Estimates for ideal, clean interfaces

When orthorhombic SrSn(111) with a bcc Cr(100) overlayer is calculated with ML-r2SCAN+rVV10, the W_sep is 1.59 J/m².